Estimates for ideal, clean interfaces

film of Ni2Ge(101) on Cr(111) by surrogate r2SCAN+rVV10 → work of separation 4.27 J/m²
Pm-3n Cr3Si(110) on I41/amd Sn(101) by surrogate r2SCAN+rVV10 → work of separation 3.65 J/m²
film of RuO2(100) on BaMgF4(010) by surrogate r2SCAN+rVV10 (remark: this method failed a lab check: work of separation) → work of separation 0.36 J/m²
Pm-3m LaCd(100) on Fm-3m NaBr(100) by surrogate r2SCAN+rVV10 (remark: this method failed a lab check: work of separation) → work of separation 0.38 J/m²
film of MoSi2(110) on NiSi2(111) by surrogate r2SCAN+rVV10 → work of separation 2.42 J/m²
I4/mcm Nb5Si3(101) on C2/c Ta2O5(100) by surrogate r2SCAN+rVV10 (remark: this method failed a lab check: work of separation) → work of separation 2.34 J/m²
film of GdSb(100) on SrRuO3(010) by surrogate r2SCAN+rVV10 → work of separation 3.45 J/m²
film of Bi2In4S9(001) on BP(110) by surrogate r2SCAN+rVV10 → work of separation 1.08 J/m²
Re(0001)–TaN-terminated Ta2N(11−21) (ε-Fe2N type) interface by surrogate r2SCAN+rVV10 (remark: this method has passed no lab check, and failed one on pairs that react) → work of separation 4.67 J/m²
Au(111)–BaO-terminated BaTiO3(001) (cubic perovskite type) interface by surrogate r2SCAN+rVV10 (remark: this method failed a lab check: a work of adhesion's change between two substrates) → work of separation 0.76 J/m²
film of Dy(10-11) on CoGa3(001) by surrogate r2SCAN+rVV10 → work of separation 3.05 J/m²
P-6m2 WN(0001) on P-6m2 WC(11-20) by surrogate r2SCAN+rVV10 → work of separation 6.86 J/m²
Im-3m W(110) on Fd-3m TiW(100) [bcc (100)] by surrogate r2SCAN+rVV10 → work of separation 4.99 J/m²
CuZn(110)–TiN(001) (rock salt type) interface by surrogate r2SCAN+rVV10 (remark: this method has passed no lab check, and failed one on pairs that react) → work of separation 1.65 J/m²
R-3m PtCoO2(0001) on P63/mmc ZrNi3(10-10) by surrogate r2SCAN+rVV10 → work of separation 5.8 J/m²
film of cubic ZnS(111)A on BaWO4(001) by surrogate r2SCAN+rVV10 → work of separation 0.4 J/m²
film of KBr(100) on Mg2Si(110) by surrogate r2SCAN+rVV10 → work of separation 0.3 J/m²
film of Hf(0001) on ScAs(100) by surrogate r2SCAN+rVV10 → work of separation 2.73 J/m²
film of NbIr3(111) on SrAg5(0001) by surrogate r2SCAN+rVV10 → work of separation 3.15 J/m²
film of Cr3C2(001) on PrAlO3(01-12) by surrogate r2SCAN+rVV10 (remark: this method failed a lab check: work of separation) → work of separation 1.89 J/m²
film of Co2FeAl(111) on Nb2Se(001) by surrogate r2SCAN+rVV10 → work of separation 2.32 J/m²
Ba(110)–YAlO3(001) (orthorhombic perovskite type) interface by surrogate r2SCAN+rVV10 (remark: this method failed a lab check: a work of adhesion's change between two substrates) → work of separation 0.9 J/m²
film of CoAl(100) on FeNi3(110) by surrogate r2SCAN+rVV10 → work of separation 5 J/m²
film of HoTl(100) on BaTiF6(10-10) by surrogate r2SCAN+rVV10 (remark: this method failed a lab check: work of separation) → work of separation 1.78 J/m²